formula, symmetry, case, method, median group velocity of heat-carrying phonons [km/s]
SrSbO2Cl, Cmcm, absolute temperature 300 K, ML-DFT-r2SCAN, 2.39
Ca6ICl3O4, P21/c, absolute temperature 300 K, ML-DFT-r2SCAN, 2.35